Machine-learning estimates, not calculations

Within ML-predicted HSE06, a single Te atom replacing O directly beside a single Be atom replacing In in InGaZnO4 (space group P2/m) (an ordered alloy) is found to have a defect-pair binding energy for Be_In(-1) + Te_O(0) → Be_In–Te_O(-1) of 0.95 eV. Within ML-HSE06, Ba on Hf's site next to Cu on Hf's site in monoclinic HfO2 is found to have a binding energy (positive if they attract) (Ba_Hf(0) + Cu_Hf(-1) → Ba_Hf–Cu_Hf(-1)) of 1.96 eV. Na substituting for Al beside C substituting for Al in alpha-Al2O3 (space group R-3c) was studied in surrogate HSE06, where its reaction energy gain for C_Al(+1) + Na_Al(-2) → C_Al–Na_Al(-1) equals 1.74 eV. Within ML-estimated r2SCAN, Cr interstitial carrying total charge +4 in LaAlO3 (rhombohedral) is found to have a migration barrier of 2.01 eV.